Crystal	Theory	Remark	Result
Bi$_2$O$_3$ (010) (P2$_1$/c)/HgCdTe$_2$ (100) (P-4m2) [zincblende (110)] heterostructure	ML-r2SCAN+rVV10 with HSE06 band edges	-	ΔE$_v$ (Bi$_2$O$_3$ relative to HgCdTe$_2$) -1.37 eV
Ag$_2$SiS$_3$ (10-1) (P2$_1$/c)/InGaAs$_2$ (001) (P-4m2) [zincblende (100)] heterostructure	ML-r2SCAN+rVV10 with HSE06 band edges	-	ΔE$_v$ (Ag$_2$SiS$_3$ relative to InGaAs$_2$) -1.34 eV
F-43m BAs(110) on P63/mmc Li3P(10-10), fit 2	ML-r2SCAN+rVV10 with HSE06 band edges	-	ΔE$_v$ (BAs relative to Li$_3$P) 0.11 eV
SiO$_2$ (001) (P4$_1$2$_1$2)/Pb$_2$ZrTiO$_6$ (100) (I4mm) [perovskite (110)] heterostructure	ML-r2SCAN+rVV10 with HSE06 band edges	-	ΔE$_v$ (SiO$_2$ relative to Pb$_2$ZrTiO$_6$) -2.30 eV
MgS (100) (Fm-3m)/K$_3$P (0001) (P6$_3$/mmc) heterostructure	ML-r2SCAN+rVV10 with HSE06 band edges	-	ΔE$_v$ (MgS relative to K$_3$P) -3.10 eV
TlBr (110) (Pm-3m)/BaSnO$_3$ (100) (Pm-3m) heterostructure	ML-r2SCAN+rVV10 with HSE06 band edges	-	ΔE$_v$ (TlBr relative to BaSnO$_3$) 1.17 eV
P42/nmc HfO2(001) on I4mm BaSrTi2O6(110) [perovskite (100)]	ML-r2SCAN+rVV10 with HSE06 band edges	-	ΔE$_v$ (HfO$_2$ relative to BaSrTi$_2$O$_6$) -1.06 eV
KH (100) (Fm-3m)/CaSnO$_3$ (010) (Pnma) heterostructure	ML-r2SCAN+rVV10 with HSE06 band edges	-	ΔE$_v$ (KH relative to CaSnO$_3$) -0.01 eV
CuCrO$_2$ (1-102) (R-3m)/Ga$_4$GeO$_8$ (001) (C2/m) heterostructure	ML-r2SCAN+rVV10 with HSE06 band edges	-	ΔE$_v$ (CuCrO$_2$ relative to Ga$_4$GeO$_8$) 2.23 eV
BiOBr (001) (P4/nmm)/RbNdS$_2$ (0001) (R-3m) heterostructure	ML-r2SCAN+rVV10 with HSE06 band edges	4f levels left out	ΔE$_v$ (BiOBr relative to RbNdS$_2$) -3.07 eV
C2/c SnNb2O6(100) on P42/mnm SnO2(110), fit 2	ML-r2SCAN+rVV10 with HSE06 band edges	-	ΔE$_v$ (SnNb$_2$O$_6$ relative to SnO$_2$) 2.60 eV
P63mc CdS(11-20) on R-3m Bi2Se3(0001)	ML-r2SCAN+rVV10 with HSE06 band edges	-	ΔE$_v$ (CdS relative to Bi$_2$Se$_3$) -0.49 eV
TiO$_2$ (112) (I4$_1$/amd)/GeO$_2$ (100) (P4$_2$/mnm) heterostructure	ML-r2SCAN+rVV10 with HSE06 band edges	-	ΔE$_v$ (TiO$_2$ relative to GeO$_2$) 0.10 eV
AlF$_3$ (10-14) (R-3c)/BaSe (100) (Fm-3m) heterostructure, fit 2	ML-r2SCAN+rVV10 with HSE06 band edges	-	ΔE$_v$ (AlF$_3$ relative to BaSe) -6.44 eV
FeS$_2$ (100) (Pa-3)/Cu$_3$TaS$_4$ (100) (P-43m) heterostructure	ML-r2SCAN+rVV10 with HSE06 band edges	-	ΔE$_v$ (FeS$_2$ relative to Cu$_3$TaS$_4$) -0.13 eV
P21/m In6S7(001) on P42/mnm MgSb2O6(100)	ML-r2SCAN+rVV10 with HSE06 band edges	-	ΔE$_v$ (In$_6$S$_7$ relative to MgSb$_2$O$_6$) 3.25 eV
BiF$_3$ (101) (Pnma)/HfS$_3$ (001) (P2$_1$/m) heterostructure	ML-r2SCAN+rVV10 with HSE06 band edges	-	ΔE$_v$ (BiF$_3$ relative to HfS$_3$) -2.31 eV
MoTe$_2$ (0001) (P6$_3$/mmc)/Sr$_3$BiN (110) (Pm-3m) heterostructure	ML-r2SCAN+rVV10 with HSE06 band edges	-	ΔE$_v$ (MoTe$_2$ relative to Sr$_3$BiN) -1.01 eV
InGaSb$_2$ (001) (P-4m2) [zincblende (100)]/CaO$_2$ (001) (I4/mmm) heterostructure	ML-r2SCAN+rVV10 with HSE06 band edges	-	ΔE$_v$ (InGaSb$_2$ relative to CaO$_2$) 2.42 eV
KF (100) (Fm-3m)/SiO$_2$ (01-11) (P3$_2$21) heterostructure	ML-r2SCAN+rVV10 with HSE06 band edges	-	ΔE$_v$ (KF relative to SiO$_2$) 0.51 eV
I-42d CuGaTe2(110) on R-3 CaPdF6(01-12)	ML-r2SCAN+rVV10 with HSE06 band edges	-	ΔE$_v$ (CuGaTe$_2$ relative to CaPdF$_6$) 3.59 eV
TlBr (110) (Pm-3m)/As$_2$Se$_3$ (010) (P2$_1$/c) heterostructure	ML-r2SCAN+rVV10 with HSE06 band edges	-	ΔE$_v$ (TlBr relative to As$_2$Se$_3$) -0.17 eV
Pna21 MgGeN2(010) on Pmc21 ScAlN2(110) [wurtzite (10-10)]	ML-r2SCAN+rVV10 with HSE06 band edges	-	ΔE$_v$ (MgGeN$_2$ relative to ScAlN$_2$) -0.07 eV
ZrS$_2$ (0001) (P-3m1)/HfSe$_2$ (0001) (P-3m1) heterostructure, fit 2	ML-r2SCAN+rVV10 with HSE06 band edges	-	ΔE$_v$ (ZrS$_2$ relative to HfSe$_2$) -0.97 eV
F-43m TmNiSb(100) on P-3m1 HfSe2(0001)	ML-r2SCAN+rVV10 with HSE06 band edges	4f levels left out	ΔE$_v$ (TmNiSb relative to HfSe$_2$) 0.83 eV
C (111) (Fd-3m)/RbLuSe$_2$ (10-14) (R-3m) heterostructure	ML-r2SCAN+rVV10 with HSE06 band edges	-	ΔE$_v$ (C relative to RbLuSe$_2$) -0.18 eV
I4/mmm Ba4As2O(001) on P-43m Cu3VS4(110)	ML-r2SCAN+rVV10 with HSE06 band edges	-	ΔE$_v$ (Ba$_4$As$_2$O relative to Cu$_3$VS$_4$) 1.22 eV
Pnma YFeO3(110) on Amm2 BaTiO3(100)	ML-r2SCAN+rVV10 with HSE06 band edges	-	ΔE$_v$ (YFeO$_3$ relative to BaTiO$_3$) 0.38 eV
BaS$_3$ (100) (P-42$_1$m)/Al$_2$O$_3$ (100) (C2/m) heterostructure	ML-r2SCAN+rVV10 with HSE06 band edges	-	ΔE$_v$ (BaS$_3$ relative to Al$_2$O$_3$) 2.06 eV
Y$_2$Si$_2$O$_7$ (110) (C2/m)/CaF$_2$ (111) (Fm-3m) heterostructure	ML-r2SCAN+rVV10 with HSE06 band edges	-	ΔE$_v$ (Y$_2$Si$_2$O$_7$ relative to CaF$_2$) 2.22 eV
P63/mmc WS2(0001) on P2/c InTaO4(11-1)	ML-r2SCAN+rVV10 with HSE06 band edges	-	ΔE$_v$ (WS$_2$ relative to InTaO$_4$) 2.60 eV
Fm-3m CaTe(100) on P63mc ZnO(10-10)	ML-r2SCAN+rVV10 with HSE06 band edges	-	ΔE$_v$ (CaTe relative to ZnO) 1.97 eV